Estimates, from a fitted model

For each compound: ML-estimated band gap [electron volts]; ML-estimated characteristic Debye temperature [K]; ML-estimated bulk modulus B [gigapascals]; ML-estimated formation enthalpy [eV/atom]
KCu3Te0.5S1.5 = 1.32 228 45 -0.55
Ba3Li2C3O9F2 = 6.32 351 56 -2.65
Cu2.02Cd0.91Ge1.04S2.05Se1.95 [I-4, tetragonal] = 1.62 258 69 -0.46
Si0.1As0.9PPd = 0.65 356 120 -0.41
AlInAs2 = 1.56 301 68 -0.44
Na0.1Ag0.9AlO2 = 3.61 437 150 -2.27
Ba2As1.36Sb0.64Se5 = 1.32 189 31 -1.15
SiAg2TeO2 = 1.81 199 55 -1.18